A fitted model's guesses for possibly hypothetical materials

- CdZn7Se8 (space group F-43m), Mo on Cd's site: ML-HSE (remark: further charges may be stable) ε(0/+1) − E$_v$ 1.25 eV
- hexagonal Hf$_3$N$_4$ (space group P6$_3$/m), (10$\bar{1}$0)-oriented surface: ML-r²SCAN IP 4.90 eV
- ZnSeTe (68.75% Te)/GaAsSb (81.25% Sb) heterojunction, strained to InAs (001): ML-HSE06+SOC (remark: this method failed a lab check) valence band offset (ZnSe$_{0.3125}$Te$_{0.6875}$ relative to GaAs$_{0.1875}$Sb$_{0.8125}$) -0.78 eV
- orthorhombic TiNiP (space group Pnma): ML-r²SCAN electrical resistivity at 300 K 81 μΩ·cm
- Mo$_2$C/GaP(001) metal-semiconductor junction: ML-r²SCAN interface energy 1.43 J m⁻²
- orthorhombic Ca$_3$Cu$_2$O$_5$ (space group Immm): ML-r²SCAN hole effective mass m$_h$* 0.93 m_0
- P4/mmm FePt(100)/Fd$\bar{3}$m C(110) stack, coincidence cell 2: ML-r2SCAN+rVV10 with HSE06 band edges (remark: this method failed a lab check) electron Schottky barrier 4.25 eV
- β-(Al$_{0.75}$In$_{0.25}$)$_2$O$_3$/β-Al$_{0.75}$In$_{0.25}$GaO$_3$ heterojunction, strained to β-Al$_{0.75}$Ga$_{1.25}$O$_3$ ($\bar{2}$01): an ML model of a dielectric-dependent hybrid+SOC (remark: this method failed a lab check) valence band offset (β-Al$_{1.5}$In$_{0.5}$O$_3$ relative to β-Al$_{0.75}$In$_{0.25}$GaO$_3$) -0.07 eV